Crystal & Space group & Theory & Remark & Estimated band-gap energy [eV] \\
\hline
Co(PF$_6$)$_2$ & P$\bar{1}$, #2 & ML-hybrid DFT (HSE06) & - & 5.59 \\
RhUTe$_3$ & Pnma, #62 & ML-hybrid DFT (HSE06) & - & 0.00 \\
Rb$_2$Ca$_2$PaTe$_4$ & C2/m, #12 & ML-hybrid DFT (HSE06) & - & 1.53 \\
Ba$_2$CaPbCl$_8$ & Amm2, #38 & ML-hybrid DFT (HSE06) & - & 5.22 \\
MnSc$_3$C$_4$ & Cmmm, #65 & ML-hybrid DFT (HSE06) & - & 0.00 \\
HoMgAsO & P4/nmm & ML-hybrid DFT (HSE06) & 4f levels left out & 1.93 \\
KLiSrBr4 & P21/m & ML-HSE06 with spin-orbit coupling & - & 5.41 \\
SbSiTe4 & P-1 & ML-hybrid DFT (HSE06) & - & 0.91 \\
ZnGeAsP & Cc, #9 & ML-hybrid DFT (HSE06) & - & 1.62 \\
SrLi2Ca3Ag2Hg2O8 & I-42d & ML-hybrid DFT (HSE06) & - & 2.07 \\
Na$_6$SnCl$_8$ & P2$_1$, #4 & ML-hybrid DFT (HSE06) & - & 4.37 \\
NaCo2InF8 & Pmm2 & ML-hybrid DFT (HSE06) & - & 3.91 \\